Learned estimates of DFT results.

When K4Dy3GaTe6O20 in P1 is calculated with ML-r²SCAN+U (remark: 4f levels left out), the estimated lowest direct bandgap is 3.63 eV.